Fd-3m Ge(110) on I-42d ZnSnAs2(110) by ML-r2SCAN+rVV10 -> interfacial dipole shift 0.13 eV
PtSnP (P21/c, #14) by ML-DFT (r2SCAN) -> Re(ε) at 633 nm 18.1